ML-HSE06 with spin-orbit coupling where it matters, over all directions predicts that K2Hf3O6(O2) (P21/m) has a conduction-band effective mass of 2.2 m0.
ML-r2SCAN+U predicts that Ta2AlO6 (C2/m) has a conduction-band effective mass of 2.5 m0.
ML-r2SCAN+rVV10 predicts that Ag2TcBr6 (R-3) has a conduction-band effective mass of 2.6 m0.
ML-r2SCAN+U predicts that Ca9La7Nd7Mg9O42 (R-3c) has a conduction-band effective mass of 5 m0.